Surrogate-model predictions

Task: estimate the ML-predicted r2SCAN+rVV10 result for a film of hexagonal NbSe2(0001) on hexagonal WS2(0001) (remark: this method failed a lab check: work of separation).
Answer: work of separation 0.3 J/m²

Task: estimate the ML-predicted r2SCAN+rVV10 result for Cmcm BaPd(010) on Fm-3m LiF(100) (remark: this method failed a lab check: work of separation).
Answer: work of separation 0.4 J/m²

Task: estimate the ML-predicted r2SCAN+rVV10 result for a film of orthorhombic PdGe(101) on cubic Ni3Ge(100).
Answer: work of separation 4.3 J/m²

Task: estimate the ML-predicted r2SCAN+rVV10 result for Fm-3m TaN(100) on Fm-3m KH(100) (remark: this method failed a lab check: work of separation).
Answer: work of separation 0.7 J/m²